Machine-learning estimates, not calculations

ML-r2SCAN+rVV10 predicts that P-31c Ti3O(0001) deposited on P4/nmm ZrSiSe(001) has a work of separation per unit area of 2.66 J m⁻².

ML-r2SCAN+rVV10 gives I4/mcm W2B(101) deposited on Pm-3m TmMg(100) a work of separation per unit area of 3.78 J m⁻².

ML-r2SCAN+rVV10 predicts that the Cu(111)/MgSiN2(100) interface (remark: this method failed its lab check) has an interface separation energy of 1.84 J m⁻².

ML-r2SCAN+rVV10 gives Pm-3m ScPt3(111) deposited on C2/m Pt3Si(110) a work of separation per unit area of 3.96 J m⁻².

ML-r2SCAN+rVV10 predicts that Fm-3m Pd(110) on Pnma SrHfO3(001) (remark: this method failed a lab check: work of separation) has a work of separation per unit area of 1.67 J m⁻².

ML-r2SCAN+rVV10 gives R-3m Ti8C5(0001) on P63mc GaN(10-10) (remark: this method failed a lab check: work of separation) a work of separation per unit area of 4.05 J m⁻².

ML-r2SCAN+rVV10 gives Fm-3m Au(111) deposited on P2_13 RhSi(100) a work of separation per unit area of 2.26 J m⁻².

ML-r2SCAN+rVV10 predicts that Cmmm Nb5B6(010) deposited on Cmmm Ta5B6(111) has a work of separation per unit area of 5.42 J m⁻².